Learned estimates of DFT results for materials that may not exist (not first-principles results)

Ba2TaSb4IrPd4 [#8] | ML-r2SCAN | Debye temperature from the mean phonon frequency 220 K